Surrogate-model predictions

compound & method & remark & work of separation [J/m²] \\
\hline
tetragonal TiGa$_3$(101)/tetragonal MgF$_2$(100) stack & surrogate r²SCAN+rVV10 & this method failed a lab check: work of separation & 0.6 \\
Pd$_2$Si(0001) with a Ta(110) overlayer & surrogate r²SCAN+rVV10 & this method has passed no lab check, and failed one on pairs that react & 4.1 \\
α-MoGe$_2$(001)/tetragonal MnF$_2$(100) stack & surrogate r²SCAN+rVV10 & this method failed a lab check: work of separation & 0.9 \\
P-6m2 ZrTe(10-11) on P-31m Ta2N(10-10) & surrogate r²SCAN+rVV10 & - & 3.4 \\